Machine-learning estimates, not calculations

a film of Ir3Si(101) [I4/mcm] on LaAlO3(10-11) [R-3c] was studied in ML-predicted r2SCAN+rVV10 (remark: this method failed a lab check: work of separation), where its work of separation equals 1.39 J m⁻². a film of W5Si3(101) [I4/mcm] on Bi2MgO6(101) [P4_2/mnm] was studied in ML-predicted r2SCAN+rVV10 (remark: this method failed a lab check: work of separation), where its work of separation equals 5.18 J m⁻². a film of Nb3Pt(100) [Pm-3n] on CoSi2(110) [Fm-3m] was studied in ML-predicted r2SCAN+rVV10, where its work of separation equals 4.24 J m⁻². Within ML-predicted r2SCAN+rVV10, a film of K2PdCl4(201) [P4/mmm] on Ca3V2O8(100) [C2/m] is found to have a work of separation of 0.48 J m⁻². Within ML-predicted r2SCAN+rVV10, a film of Al(111) [Fm-3m] on TaIr3(110) [Pm-3m] is found to have a work of separation of 5.1 J m⁻². a film of RbI(100) [Fm-3m] on ZrO2(100) [Pca2_1] was studied in ML-predicted r2SCAN+rVV10, where its work of separation equals 0.45 J m⁻². a film of ZrSiSe(001) [P4/nmm] on Au(110) [Fm-3m] was studied in ML-predicted r2SCAN+rVV10, where its work of separation equals 0.89 J m⁻². Within ML-predicted r2SCAN+rVV10, a film of TaN(100) [Fm-3m] on OsAs2(101) [Pnnm] (remark: this method failed a lab check: work of separation) is found to have a work of separation of 2.95 J m⁻². Within ML-predicted r2SCAN+rVV10, a film of TbMg(111) [Pm-3m] on AgGaTe2(110) [I-42d] (remark: this method failed a lab check: work of separation) is found to have a work of separation of 2.25 J m⁻². R-3c Ni3C(10-14) on P212121 Ag2GeO3(001) was studied in ML-predicted r2SCAN+rVV10 (remark: this method failed a lab check: work of separation), where its work of separation equals 2.98 J m⁻². Al3Sc(111)/B-terminated YB2(0001) was studied in ML-predicted r2SCAN+rVV10 (remark: this method has passed no lab check, and failed one on pairs that react), where its work of separation equals 4.34 J m⁻². Within ML-predicted r2SCAN+rVV10, P63/mmc Zr(10-11) on Imm2 Cu2SnTe3(121) is found to have a work of separation of 2.64 J m⁻². a film of ScB2(11-20) [P6/mmm] on Mo2B(101) [I4/mcm] was studied in ML-predicted r2SCAN+rVV10, where its work of separation equals 4.47 J m⁻². I41md NbP(101) on Im-3m Fe(111) was studied in ML-predicted r2SCAN+rVV10, where its work of separation equals 3.99 J m⁻². Within ML-predicted r2SCAN+rVV10, a film of Ag(100) [Fm-3m] on MgH2(110) [P4_2/mnm] (remark: this method failed a lab check: work of separation) is found to have a work of separation of 0.98 J m⁻². a film of LaRh2(110) [Fd-3m] on V6Si5(011) [Ibam] was studied in ML-predicted r2SCAN+rVV10, where its work of separation equals 3.75 J m⁻².